* cobalt(0001)–lanthanum aluminate (10−14) interface: ML-r2SCAN+rVV10 with HSE06 band edges n-type SBH 1.56 eV
* molybdenum(110)–lanthanum gallate (010) interface: ML-r2SCAN+rVV10 with HSE06 band edges n-type SBH 2.11 eV
* Sn(100) on YTaO4(010) (M′-fergusonite structure): ML-r2SCAN+rVV10 with HSE06 band edges n-type SBH 1.17 eV
* iridium(111)–yttrium fluoride (010) interface: ML-r2SCAN+rVV10 with HSE06 band edges n-type SBH 4.54 eV
* molybdenum(110)–calcium fluoride (110) interface: ML-r2SCAN+rVV10 with HSE06 band edges n-type SBH 3.45 eV
* CuAu(101) on LaAlO3(10−14) (rhombohedral perovskite structure): ML-r2SCAN+rVV10 with HSE06 band edges n-type SBH 1.84 eV
* iridium(001)–potassium chloride (001) interface: ML-r2SCAN+rVV10 with HSE06 band edges n-type SBH 3.19 eV
* tungsten(110)–barium oxide (001) interface: ML-r2SCAN+rVV10 with HSE06 band edges n-type SBH 0.45 eV
* palladium(111)–tin monoxide (001) interface: ML-r2SCAN+rVV10 with HSE06 band edges n-type SBH -0.07 eV
* Bi(0001) on V2O5(001) (shcherbinaite structure): ML-r2SCAN+rVV10 with HSE06 band edges n-type SBH 0.55 eV
* beryllium(0001)–bismuth oxide (−101) interface: ML-r2SCAN+rVV10 with HSE06 band edges n-type SBH 1.52 eV
* Zn(0001) on YPO4(100) (zircon structure): ML-r2SCAN+rVV10 with HSE06 band edges n-type SBH 3.29 eV
* Cu3Au(111) on Ca-ended CaTiO3(010) (orthorhombic perovskite structure): ML-r2SCAN+rVV10 with HSE06 band edges n-type SBH 1.29 eV
* silver(111)–ZrO2-terminated barium zirconate (001) interface: ML-r2SCAN+rVV10 with HSE06 band edges n-type SBH 1.83 eV
* Tl(0001) on Zr-ended CaZrO3(010) (orthorhombic perovskite structure): ML-r2SCAN+rVV10 with HSE06 band edges n-type SBH 1.99 eV
* iridium(111)–Hf-terminated strontium hafnate (101) interface: ML-r2SCAN+rVV10 with HSE06 band edges n-type SBH 3.20 eV
* antimony(0001)–tungsten trioxide (001) interface: ML-r2SCAN+rVV10 with HSE06 band edges n-type SBH 0.36 eV
* tin(100)–sodium oxide (111) interface: ML-r2SCAN+rVV10 with HSE06 band edges n-type SBH 2.13 eV
* thallium(0001)–magnesium fluoride (101) interface: ML-r2SCAN+rVV10 with HSE06 band edges n-type SBH 2.35 eV
* gold(111)–yttrium oxide (110) interface: ML-r2SCAN+rVV10 with HSE06 band edges n-type SBH 3.31 eV
* chromium(110)–Hf-terminated strontium hafnate (101) interface: ML-r2SCAN+rVV10 with HSE06 band edges n-type SBH 2.03 eV
* Cu₃Au(111)–lanthanum indate (100) interface: ML-r2SCAN+rVV10 with HSE06 band edges n-type SBH 1.72 eV
* lead(001)–yttrium orthoaluminate (001) interface: ML-r2SCAN+rVV10 with HSE06 band edges n-type SBH 3.47 eV
* Pt₃Sn(111)–beryllium aluminate (101) interface: ML-r2SCAN+rVV10 with HSE06 band edges n-type SBH 5.13 eV
* W(110) on WO3(−101) (monoclinic tungsten trioxide structure): ML-r2SCAN+rVV10 with HSE06 band edges n-type SBH -0.09 eV
* cobalt(0001)–scandium nitride (001) interface: ML-r2SCAN+rVV10 with HSE06 band edges n-type SBH -0.22 eV
* Nb(110) on LaPO4(010) (monazite structure): ML-r2SCAN+rVV10 with HSE06 band edges n-type SBH 2.78 eV
* hafnium(0001)–anatase-type titanium dioxide (101) interface: ML-r2SCAN+rVV10 with HSE06 band edges n-type SBH 0.01 eV
* copper(001)–aluminum fluoride (11−20) interface: ML-r2SCAN+rVV10 with HSE06 band edges n-type SBH 1.65 eV
* yttrium(0001)–magnesium titanate (0001) interface: ML-r2SCAN+rVV10 with HSE06 band edges n-type SBH 0.54 eV
* platinum(001)–rutile-type titanium dioxide (110) interface: ML-r2SCAN+rVV10 with HSE06 band edges n-type SBH 0.69 eV
* tantalum(110)–lanthanum gallate (010) interface: ML-r2SCAN+rVV10 with HSE06 band edges n-type SBH 1.90 eV